Mo3Ir on amorphous HfO2
functional: ML-DFT (r2SCAN)
remark: a learned potential made the glass; this method failed a lab check
EWF: 4.0 eV

Fe (110) on top of β-YF3-type YF₃ (010)
functional: ML-r²SCAN+rVV10
remark: this method failed a lab check
ideal work of separation: 0.6 J m-2

amorphous Si53Zn47 oxide
functional: ML-r²SCAN+rVV10
remark: a learned potential made the glass
modulus of elasticity in tension: 70 GPa

iridium diphosphide (010) surface [C2/c]
functional: ML-RPBE
hydrogen adsorption energy calculated with the RPBE functional: -0.4 eV